Machine-learning estimates, not calculations

| Compound | Symmetry | Case | Theory | Remark | Result |
|---|---|---|---|---|---|
| 4H-SiC | - | antimony dopant on a silicon site neighboring a phosphorus dopant on a silicon site | ML-predicted hybrid DFT (HSE06) | shallow levels aren't counted | transition level below conduction band (+2/0) 0.29 eV |
| theta-Al2O3 | - | tin dopant on an aluminum site neighboring a silicon dopant on an aluminum site | ML-estimated hybrid DFT (HSE06) | shallow levels aren't counted | transition level below conduction band (0/-2) 0.27 eV |
| α-CaF2 | - | oxygen dopant on a fluorine site neighboring a chlorine dopant on a fluorine site | surrogate hybrid DFT (HSE06) | shallow levels aren't counted | transition level below conduction band (+2/+1) 7.95 eV |
| hafnium zirconium oxide (HfZrO4) | Pc, no. 7 | oxygen vacancy neighboring a boron dopant on a hafnium site, ordered mixed crystal | ML-estimated hybrid DFT (HSE06) | shallow levels aren't counted | transition level below conduction band (+2/+1) 4.77 eV |